Predictions of a model fitted to DFT (not simulated directly):

Nb<sub>2</sub>CoSe<sub>2</sub>S<sub>2</sub> (space group Amm2) was studied in ML-r2SCAN, where its bulk modulus K equals 76 GPa.

amorphous SiO2/HfO2 with an oxide layer of 75% Li and 25% Pb was studied in ML-r2SCAN (remark: a learned potential made the glass; this method failed a lab check; the HfO2 is largely crystalline), where its change in threshold voltage equals -0.993 V.

Within ML-r2SCAN, the interface between NbNi<sub>3</sub> and c-BN(001) is found to have an interfacial energy σ of 3.89 J m-2.

Within ML-r2SCAN, SrSnOTe (space group Pnma) (temperature: 300) is found to have an isotopically pure average lattice thermal conductivity at 300 K (r2SCAN, BTE) of 1.18 W/(m K).

Within ML-r2SCAN+rVV10, C<sub>18</sub>H<sub>17</sub>FN<sub>2</sub>O (space group P-1) is found to have a m<sub>e</sub>* of 6.9 m₀.

P41212 SiO2(001) on Fm-3m SrO(100), fit 2 was studied in ML-r2SCAN+rVV10 with HSE06 band edges, where its valence band offset of the film with respect to the substrate equals -1.78 eV.

melt-quenched amorphous Al<sub>0.6</sub>Zr<sub>0.24</sub>Si<sub>0.16</sub>O<sub>1.7</sub> was studied in ML-r2SCAN (remark: a learned potential made the glass), where its static dielectric constant equals 10.7.

Within ML-r2SCAN, Ag5Ga (space group C2/m) is found to have a formation enthalpy of 0.02 eV per atom.

LaOF(001) [P4/nmm]/Bi<sub>12</sub>SiO<sub>20</sub>(100) [I23] was studied in ML-r2SCAN+rVV10 with HSE06 band edges, where its valence band offset of the film with respect to the substrate equals -0.09 eV.

CdSnP<sub>14</sub> (space group Pnma) was studied in ML-r2SCAN, where its bulk modulus K equals 24.5 GPa.

CdGaON (space group Cm) was studied in ML-r2SCAN (remark: without LO-TO splitting), where its highest-frequency Γ mode without LO–TO splitting equals 701 cm⁻¹.

Within ML-r2SCAN+rVV10, melt-quenched amorphous Zr<sub>0.45</sub>Bi<sub>0.42</sub>La<sub>0.13</sub>O<sub>1.725</sub> (remark: a learned potential made the glass) is found to have a gravimetric density of 6.91 g/cm^3.